ML-r2SCAN with HSE06 band edges gives a vacancy on the P sublattice in CuLi2PO4 (Pmn21) (in the growth that favours it most) (remark: further charges may be stable) a formation energy with Fermi level in mid gap of 3.2 eV.